Ca4YAl3Zn9In2 in P4/mmm | ML-DFT-r2SCAN | imaginary part of the dielectric constant due to interband transitions at 2 eV: 21.3
FeRhSrCu in F-43m | ML-DFT-r2SCAN | imaginary part of the dielectric constant due to interband transitions at 2 eV: 17.9
Ca5CuZn4 in P4/mmm | ML-DFT-r2SCAN | imaginary part of the dielectric constant due to interband transitions at 2 eV: 5.98
YHf2Si2 in I4/mmm | ML-DFT-r2SCAN | imaginary part of the dielectric constant due to interband transitions at 2 eV: 17.4
Ta4Rh5Ge in P4/mmm | ML-DFT-r2SCAN | imaginary part of the dielectric constant due to interband transitions at 2 eV: 27.2
Ca10Bi2PdAu3 in Amm2 | ML-DFT-r2SCAN | imaginary part of the dielectric constant due to interband transitions at 2 eV: 11.3
Au6AsGe in R-3 | ML-DFT-r2SCAN | imaginary part of the dielectric constant due to interband transitions at 2 eV: 24.8
Te4AuSb in C2/m | ML-DFT-r2SCAN | imaginary part of the dielectric constant due to interband transitions at 2 eV: 15.2
TiNb3Sb2 in I4/m | ML-DFT-r2SCAN | imaginary part of the dielectric constant due to interband transitions at 2 eV: 22.1
NiZrSr2 in P-3m1 | ML-DFT-r2SCAN | imaginary part of the dielectric constant due to interband transitions at 2 eV: 10.7
Mg6TiAl2VRh6 in P4/mmm | ML-DFT-r2SCAN | imaginary part of the dielectric constant due to interband transitions at 2 eV: 21.6
MoHfPt4 in Cmme | ML-DFT-r2SCAN | imaginary part of the dielectric constant due to interband transitions at 2 eV: 24.6
La4Ir3 in R-3m | ML-DFT-r2SCAN | imaginary part of the dielectric constant due to interband transitions at 2 eV: 18.8
BaIn12SiNi9Pt4 in I-42m | ML-DFT-r2SCAN | imaginary part of the dielectric constant due to interband transitions at 2 eV: 21.2
La2MgPd3Bi4 in P-4m2 | ML-DFT-r2SCAN | imaginary part of the dielectric constant due to interband transitions at 2 eV: 19.5
WSeP in Pnma | ML-DFT-r2SCAN | imaginary part of the dielectric constant due to interband transitions at 2 eV: 9.5